Surrogate-model predictions

Task: estimate the ML-predicted r²SCAN+rVV10 result for Fm-3m YB12(110) on Cmcm CrB(010).
Answer: work of separation per unit area 4.72 J/m2

Q: What does ML-predicted r²SCAN+rVV10 give for Sr(111) in contact with SiO2(110) (rutile type) (remark: this method failed a lab check: a work of adhesion's change between two substrates)?
A: The interface separation energy is 1.22 J/m2.

Q: What does ML-predicted r²SCAN+rVV10 give for MgB2(10-11) (P6/mmm)/MgO2H2(0001) (P-3m1) (remark: this method failed a lab check: work of separation)?
A: The work of separation per unit area is 0.4 J/m2.

Task: estimate the ML-predicted r²SCAN+rVV10 result for Pt3Ge2(101) (Pnma)/SnTe(111) (Fm-3m) (remark: this method failed a lab check: work of separation).
Answer: work of separation per unit area 0.96 J/m2

Task: estimate the ML-predicted r²SCAN+rVV10 result for V(110) (Im-3m)/Ti2N(110) (P4_2/mnm).
Answer: work of separation per unit area 3.9 J/m2

Q: What does ML-predicted r²SCAN+rVV10 give for Ni3Si(100) (Pm-3m)/V2AlC(0001) (P6_3/mmc)?
A: The work of separation per unit area is 5.95 J/m2.

Q: What does ML-predicted r²SCAN+rVV10 give for R-3m MgAl2Se4(0001) on Pmn21 Cu2MgSiSe4(010)?
A: The work of separation per unit area is 0.25 J/m2.

Task: estimate the ML-predicted r²SCAN+rVV10 result for ZrGe2(021) (Cmcm)/TaB(001) (Cmcm).
Answer: work of separation per unit area 3.19 J/m2

Task: estimate the ML-predicted r²SCAN+rVV10 result for Pt3Sn(111) on ZnO(10−10) (wurtzite structure) (remark: this method failed a lab check: a work of adhesion's change between two substrates).
Answer: interface separation energy 1.43 J/m2

Task: estimate the ML-predicted r²SCAN+rVV10 result for ZrN(100) (Fm-3m)/Co(10-11) (P6_3/mmc).
Answer: work of separation per unit area 2.68 J/m2

Task: estimate the ML-predicted r²SCAN+rVV10 result for NdSe(100) (Fm-3m)/TiSi2(010) (Fddd).
Answer: work of separation per unit area 1.58 J/m2

Task: estimate the ML-predicted r²SCAN+rVV10 result for PtIn2(111) (Fm-3m)/CaO2(001) (I4/mmm) (remark: this method failed a lab check: work of separation).
Answer: work of separation per unit area 0.71 J/m2

Task: estimate the ML-predicted r²SCAN+rVV10 result for Ti2AlN(0001) (P6_3/mmc)/Ba3Nb2O8(01-12) (R-3m) (remark: this method failed a lab check: work of separation).
Answer: work of separation per unit area 1.26 J/m2

Task: estimate the ML-predicted r²SCAN+rVV10 result for CaWO4(101) (I4_1/a)/SrN6(113) (Fddd).
Answer: work of separation per unit area 0.77 J/m2

Task: estimate the ML-predicted r²SCAN+rVV10 result for Pnma Ru4Si3(010) on Pnma Sr2Sn(001) (remark: this method failed a lab check: work of separation).
Answer: work of separation per unit area 1.88 J/m2

Task: estimate the ML-predicted r²SCAN+rVV10 result for ThGe(100) (Fm-3m)/Ir3Ge7(100) (Im-3m).
Answer: work of separation per unit area 2.03 J/m2

Q: What does ML-predicted r²SCAN+rVV10 give for Cd(0001) (P6_3/mmc)/BaCu2O2(100) (I4_1/amd) (remark: this method failed a lab check: work of separation)?
A: The work of separation per unit area is 0.92 J/m2.

Q: What does ML-predicted r²SCAN+rVV10 give for CaTiO3(010) (Pnma)/KMgF3(100) (Pm-3m)?
A: The work of separation per unit area is 1.85 J/m2.

Q: What does ML-predicted r²SCAN+rVV10 give for Au(001) in contact with calcium hexaboride-structured YB6(111) (remark: this method has passed no lab check, and failed one on pairs that react)?
A: The interface separation energy is 1.97 J/m2.

Task: estimate the ML-predicted r²SCAN+rVV10 result for P6/mmm NbB2(11-20) on P42/n Nb3Si(100).
Answer: work of separation per unit area 4.55 J/m2

Task: estimate the ML-predicted r²SCAN+rVV10 result for Pm-3n Nb3Pt(111) on Pnma ThS2(001) (remark: this method failed a lab check: work of separation).
Answer: work of separation per unit area 2.34 J/m2

Task: estimate the ML-predicted r²SCAN+rVV10 result for TaB(111) (Cmcm)/Ba3SnO(100) (Pm-3m).
Answer: work of separation per unit area 1.72 J/m2

Q: What does ML-predicted r²SCAN+rVV10 give for ZnSb(100) (Pbca)/LiF(100) (Fm-3m)?
A: The work of separation per unit area is 0.13 J/m2.

Q: What does ML-predicted r²SCAN+rVV10 give for Ga(010) in contact with thortveitite-structured Y2Si2O7(110) (remark: this method failed a lab check: a work of adhesion's change between two substrates)?
A: The interface separation energy is 0.73 J/m2.